ML estimates for known or invented materials (not simulated directly)

| Crystal | Functional | Remark | Density [g/cm³] |
|---|---|---|---|
| amorphous Al52Ba25Hf18La5 oxynitride with 5% N | ML-r²SCAN+rVV10 | a learned potential made the glass | 5.10 |
| amorphous Te0.35Ta0.32Zr0.17Ti0.16O2.16 | ML-r²SCAN+rVV10 | a learned potential made the glass | 5.97 |
| amorphous Fe0.65W0.14B0.21 | ML-r2SCAN meta-GGA | a learned potential made the glass | 9.67 |
| amorphous In65Sn35 oxide | ML-r²SCAN+rVV10 | a learned potential made the glass | 6.79 |
| amorphous Zr0.56Sn0.25Hf0.19O2 | ML-r²SCAN+rVV10 | a learned potential made the glass | 6.51 |
| amorphous Si64B30Na6 oxide | ML-r²SCAN+rVV10 | a learned potential made the glass | 2.12 |
| amorphous Al0.43Ge0.05As0.43Sb0.09 | ML-r²SCAN+rVV10 | a learned potential made the glass | 4.51 |
| amorphous Ge0.2Te0.18Se0.3S0.32 | ML-r²SCAN+rVV10 | a learned potential made the glass | 3.88 |